| Compound | Symmetry | System | Functional | Defect formation enthalpy ΔHf [eV] |
|---|---|---|---|---|
| HfScN2 | P4/mmm | V_N^0, in the nitrogen-rich limit | ML-DFT (r2SCAN) | 4.4 |
| Zn5TeS4 | R3m | V_S^0, in the sulfur-rich limit | ML-r2SCAN+rVV10 | 3.8 |
| C14H16O2Pd | C2221 | V_O^0, in the oxygen-rich limit | ML-DFT (r2SCAN) | 3.4 |
| BiNiTe2 | R-3m | neutral Ni vacancy, Ni-rich | ML-r2SCAN+rVV10 | 0.4 |